Approximate values from a learned model:

Crystal & Symmetry & Functional & Debye velocity [km/s] \\
\hline
Ca3Bi2Al2O3 & R32 & ML-r²SCAN & 2.80 \\
rhombohedral HfSb2C2 & R-3m & ML-r²SCAN & 2.01 \\
monoclinic InWO4 & P2/c & ML-r2SCAN+U & 3.16 \\
orthorhombic NaLiSn2N2 & Pmc21 & ML-r2SCAN+rVV10 & 2.80 \\
tetragonal LaIrGeSi2 & I4mm & ML-r²SCAN & 3.19 \\
orthorhombic SrMg2Al4 & Immm & ML-r²SCAN & 3.88 \\
Ag2CdSnTe4 & C2 & ML-r2SCAN+rVV10 & 1.65 \\
monoclinic NbCoIrZn & Pm & ML-r²SCAN & 2.81 \\
triclinic Cu2GeMo3O13 & P1 & ML-r²SCAN & 3.04 \\
Hf5Mn6P4Rh13 & Ama2 & ML-r²SCAN & 3.12 \\
triclinic CuAgMoAuS8 & P1 & ML-r²SCAN & 1.91 \\
SrPt2Te2C & I4/mmm & ML-r²SCAN & 1.75 \\
hexagonal Tb2Mn12P7 & P-6 & ML-r²SCAN & 3.75 \\
BaSiOF4 & Cmme & ML-r²SCAN & 2.85 \\
tetragonal Au5Mg4Se & P4/mmm & ML-r²SCAN & 1.64 \\
tetragonal ZrTi2AuO & I4/mmm & ML-r²SCAN & 3.20 \\
tetragonal Li2CdSiSe4 & I-4 & ML-r2SCAN+rVV10 & 2.19 \\
hexagonal Ti3Os2Rh3 & P-62m & ML-r²SCAN & 3.32 \\
Sc2La2Rh3 & R-3m & ML-r²SCAN & 2.15 \\
hexagonal BaNi3Ga2 & P6/mmm & ML-r²SCAN & 2.83 \\
monoclinic CuCrP2Te6 & C2 & ML-r2SCAN+rVV10 & 1.78 \\
HgCd3Te4 & I-42m & ML-r²SCAN & 1.67 \\
LiFeNiMoP2 & I4/mmm & ML-r²SCAN & 3.83 \\
hexagonal PrFePt & P-62m & ML-r²SCAN & 1.95 \\